At 300 K, cubic CrHgSe (P213) has an ML-estimated hardness of 4.03 gigapascals.